In5Te2 [P2_1], Te monovacancy (VTe) by ML-hybrid DFT (HSE06) (remark: further charges may be stable) -> (0/-) acceptor level above the valence band 0.45 eV
Ag2CCdSe3Te [P-1] by ML-DFT (r2SCAN) -> static dielectric constant 11.7
Mo(110)–C54-type TiSi2(010) interface by ML-r2SCAN+rVV10 (remark: this method failed a lab check) -> interface separation energy 4.31 J/m²
Ca2HfS4 [P4_122] by ML-DFT (r2SCAN) -> effective mass of a hole (m*h) 1.79 mₑ
Br5IrSn [P3] by ML-r2SCAN+rVV10 -> modulus of elasticity in shear 6.4 GPa
As2Ga12P9Sb [C2/m] by ML-DD-RSH-CAM with spin-orbit coupling -> estimated energy band gap 1.38 eV
La2Ru2Sn [Immm] by ML-DFT (r2SCAN) -> K0 93 GPa
amorphous Lu0.7Al0.3O1.5 on GaN by ML-r2SCAN with hybrid band edges (remark: a learned potential made the glass; this method failed a lab check) -> conduction band discontinuity (barrier for electrons) 1.67 eV
GaAs/Hg0.25Zn0.5Cd0.25Se heterojunction on a (110) Ge substrate by ML-HSE06 with spin–orbit coupling (remark: this method failed a lab check) -> ΔEv (GaAs relative to Hg0.25Zn0.5Cd0.25Se) 0.47 eV
orthorhombic antiperovskite Ba3GeO, (001)-oriented surface, from the bulk band edges by ML-hybrid DFT (HSE06) -> valence band maximum below the vacuum level 1.76 eV
amorphous Sn73Sb16Ga11 oxide by ML-r2SCAN+rVV10 (remark: a learned potential made the glass) -> mass density ρm 6.38 g/cm3
AuAgAl2 [Pmmm], (011) surface by ML-DFT (r2SCAN) -> workfunction 4.41 eV
Rh5Sc3 [Cmmm], (221)-oriented surface by ML-RPBE -> RPBE-calculated hydrogen adsorption energy ΔE_H* -0.81 eV
CuPd(110) on C(001) (diamond structure) by ML-r2SCAN+rVV10 with HSE06 band edges -> n-type SBH 4.47 eV
V [Pnma], neutral V vacancy, V-rich by ML-DFT (r2SCAN) -> E_form 2.75 eV
amorphous Si65Y35 oxynitride with 22% N by ML-r2SCAN+rVV10 (remark: a learned potential made the glass) -> mass density ρm 3.62 g/cm3